Estimated by a model fitted to DFT

We ran estimated r2SCAN+rVV10 on CuInS<sub>2</sub> (110) (I-42d) on a PbTi<sub>3</sub>O<sub>7</sub> (100) (P2<sub>1</sub>/m) substrate and found that its work of separation (WoS) is 0.94 J/m2. We ran estimated r2SCAN+rVV10 on Ti (10-10) (P6<sub>3</sub>/mmc) on a FeRh (110) (Pm-3m) substrate and found that its work of separation (WoS) is 4.27 J/m2.